Estimates for ideal, clean interfaces

Task: estimate the ML-estimated r2SCAN+rVV10 result for a film of SnO2(100) on Ag2GeS3(100).
Answer: work of separation per unit area 0.3 J m-2

Q: What does ML-estimated r2SCAN+rVV10 give for a film of NbP(001) on PtGe(101)?
A: The work of separation per unit area is 3.74 J m-2.

Q: What does ML-estimated r2SCAN+rVV10 give for a film of Pd(100) on TiSb2(112)?
A: The work of separation per unit area is 3.38 J m-2.

Task: estimate the ML-estimated r2SCAN+rVV10 result for a film of Na(110) on K2O(110) (remark: this method failed a lab check: work of separation).
Answer: work of separation per unit area 0.5 J m-2